Compound & Symmetry & Method & B_0 [GPa] \\
\hline
HfZr₂Sb₂ & F222, no. 22 & ML-r²SCAN & 112 \\